Calculated results with some random noise added

Li on Ga's site next to a vacancy of N in hexagonal GaN was studied in approximate HSE06, where its equilibrium binding energy at mid-gap equals 2.28 eV.

Zn on Ga's site next to interstitial Li in β-Ga2O3 [C2/m] was studied in approximate HSE06, where its binding energy (positive if they attract) (between neutral defects) equals 3.96 eV.

Within approximate HSE06, antimony replacing a silicon atom paired with a F_i interstitial in diamond cubic Si [Fd-3m] is found to have a binding energy at E_F = mid-gap of 0.39 eV.

A complex of Zr in place of one Si atom and an O atom at an interstitial site in alpha-quartz SiO2 was studied in approximate HSE06, where its energy released by the reaction Zr_Si(0) + O_i(-1) → Zr_Si–O_i(-1) equals 0.46 eV.

Within approximate HSE06, substitutional Mg on the Al sublattice paired with Si on the Al site in wurtzite AlN is found to have a binding energy (positive if they attract) (between neutral defects) of 5.97 eV.

F occupying one O site as a nearest neighbour of the V_O defect in monoclinic HfO2 [P21/c] was studied in approximate HSE06, where its reaction energy gain for F_O(0) + v_O(-1) → F_O–v_O(-1) equals 0.01 eV.

Within approximate HSE06, germanium at a zirconium site paired with germanium in place of one zirconium atom in monoclinic ZrO2 is found to have a complex binding energy for total charge -2 of 0.35 eV.

The Sn_In-V_In complex in InGaZnO4 [P2/m] (an ordered alloy) was studied in approximate HSE06 (remark: Sn_In–v_In(+2) can rearrange into a lower defect; the host may rearrange around Sn_In–v_In(+2); a lower state of Sn_In–v_In(+2) may be missing; the host may rearrange around v_In(0)), where its reaction energy gain for Sn_In(+1) + v_In(0) + h⁺ → Sn_In–v_In(+2) equals 0.69 eV.

Within approximate HSE06, the Sc vacancy beside Al at a Sc site in cubic Sc2O3 [Ia-3] (remark: the host may rearrange around Al_Sc–v_Sc(+1); the host may rearrange around v_Sc(+1)) is found to have an association energy for Al_Sc(0) + v_Sc(+1) → Al_Sc–v_Sc(+1) of 0.61 eV.

Within approximate HSE06, the Si_In-O_i pair in bixbyite In2O3 is found to have a E_B (neutral) of 0.71 eV.

Ag on the Zn sublattice in the first coordination shell of an empty S lattice site in zinc-blende ZnS was studied in approximate HSE06, where its complex binding energy with E_F at mid-gap equals 1.54 eV.

A nearest-neighbor pair of Si replacing an Al atom and a Si_Al substitution in θ-Al2O3 was studied in approximate HSE06, where its pair binding energy at total charge +2 equals -0.05 eV.

A complex of W on the Hf sublattice and the Y-on-Hf substitution at nearest-neighbour separation in HfZrO4 [Pc] (an ordered alloy) was studied in approximate HSE06, where its binding energy (positive if they attract) (Fermi level at mid-gap) equals 0.54 eV.

Within approximate HSE06, a complex of N at an O site and P in place of one Si atom in zircon, ZrSiO4 is found to have a neutral complex dissociation energy of 4.5 eV.